According to ML-hybrid DFT (HSE06), the (121) face of orthorhombic Zn<sub>2</sub>SiSe<sub>4</sub> [Pnma] (from the bulk band edges) has an ionization potential of 6.67 eV.

At the ML-r²SCAN+rVV10 level, glassy zirconium magnesium oxynitride (Zr<sub>0.77</sub>Mg<sub>0.23</sub>O<sub>0.922</sub>N<sub>0.565</sub>) (remark: a learned potential made the glass) shows a density of 5.11 g/cm³.

At the ML-r²SCAN with HSE06's shift level, amorphous As31Se69 (remark: a learned potential made the glass; this method failed a lab check) shows a predicted Tauc gap of 1.55 eV.

According to ML-r²SCAN+rVV10, Mo(110) [Im-3m]/Pb<sub>2</sub>OClF(010) [Cmme] (remark: this method failed a lab check) has a work of separation of 0.97 J/m².

According to ML-r²SCAN+rVV10, glassy Se<sub>0.63</sub>Sb<sub>0.25</sub>As<sub>0.12</sub> (remark: a learned potential made the glass) has a formation energy of -0.11 eV/atom.

According to ML-DFT (r2SCAN), tetragonal La<sub>5</sub>AgTe<sub>8</sub> [I-4] (remark: without LO-TO splitting) has a top optical phonon of 139 cm⁻¹.

At the ML model of a dielectric-dependent hybrid + SOC level, the PbTiO<sub>3</sub>/La<sub>0.5</sub>Bi<sub>0.5</sub>ScO<sub>3</sub> interface, coherently strained to (001)-oriented K<sub>0.5</sub>Ag<sub>0.5</sub>NbO<sub>3</sub> (remark: this method failed a lab check) shows a hole barrier from the first layer into the second of 0.19 eV.

According to ML-DD-r²SCANH with spin-orbit coupling, Tl2LiCl3 [Cmcm] has a predicted band gap of 4.63 eV.

According to ML-DFT (r2SCAN), orthorhombic PbTiO<sub>3</sub> [Pbcm] (remark: without LO-TO splitting) has a top optical phonon of 857 cm⁻¹.

At the ML-DFT (r2SCAN) level, monoclinic Ca<sub>3</sub>La<sub>2</sub>Au<sub>3</sub>NbF<sub>18</sub> [Pm] shows a bulk modulus of 62 GPa.

At the ML-DFT (r2SCAN) level, a neutral vacancy on the arsenic sublattice in tetragonal Ag<sub>3</sub>AsSe<sub>4</sub> [I-42m] (As-rich) shows a defect formation energy of 2.24 eV.

At the ML-r²SCAN+rVV10 level, CaS(100) [Fm-3m]/InGaP<sub>2</sub>(100) [P-4m2] [zincblende (110)] (remark: this method failed a lab check) shows a work of separation of 0.49 J/m².